Surrogate-model predictions

{"compound": "wurtzite gallium(III) nitride", "system": "substitutional zirconium on the gallium site adjacent to substitutional arsenic on the nitrogen site", "method": "ML-predicted hybrid DFT (HSE06)", "binding energy (positive if they attract) (As_N(+1) + Zr_Ga(+1) → As_N–Zr_Ga(+2)) [eV]": -0.52}
{"compound": "zinc-blende GaAs", "space_group": "F-43m", "system": "Al on Ga's site next to Cl on As's site", "method": "ML-estimated hybrid DFT (HSE06)", "remark": "shallow levels aren't counted", "transition level above valence band (+2/0) [eV]": 0.9}
{"compound": "MgO (magnesia)", "space_group": "Fm3̄m", "system": "interstitial hydrogen adjacent to interstitial iron", "method": "estimated hybrid DFT (HSE06)", "binding energy (positive if they attract) (between neutral defects) [eV]": 1.98}
{"compound": "zinc-blende ZnSe", "space_group": "F4̄3m", "system": "substitutional lutetium on the zinc site adjacent to substitutional chlorine on the selenium site", "method": "ML-hybrid DFT (HSE06)", "remark": "shallow levels aren't counted", "transition level below conduction band (+2/0) [eV]": 0.23}